Estimates, from a fitted model

# ML-estimated band gap [eV]; ML-estimated atomic volume [Å³ per atom]; ML-estimated enthalpy of formation [eV/atom]; ML-estimated volume modulus [GPa]; ML-estimated melting temperature T_m [kelvins]
Cu1.93Zn0.882Mn0.098Si1.03Se4 (Pc) | 2.24, 21.4, -0.53, 75, 1213
K2Rb2Cr10Se17 | 0.85, 22.5, -0.90, 51, 1359
Hg0.9Zn0.1S | 1.29, 24.3, -0.32, 54, 1015
ScBiTeO6 (P312) | 3.34, 13.44, -2.00, 140, 1633
TlPbI0.4Br2.6 | 2.67, 34.0, -0.91, 19, 651
Cd0.8Hg0.2PSe3 (R-3) | 2.17, 25.1, -0.37, 33, 940
B0.95Sb0.05 | 1.85, 8.24, -0.07, 180, 2098
Gd2KO13P3Sr2 | 6.53, 13.50, -3.28, 90, 1728